ML WSe2 on a NiSi2 (110) electrode by ML-r2SCAN+rVV10 -> unrelaxed work of separation 0.37 J/m²
amorphous Ti0.6La0.4O1.8 by ML-r2SCAN with HSE06's shift (remark: a learned potential made the glass; this method failed a lab check) -> estimated Tauc gap 4.40 eV
intermetallic HfCr2Pt9 (space group P4/mmm, #123) by ML-r2SCAN meta-GGA -> plasma frequency 3.94 eV
nickel palladium titanium oxide Ni2PdTiO6 (space group R3, #146) by ML-r2SCAN+U -> shear modulus 92 GPa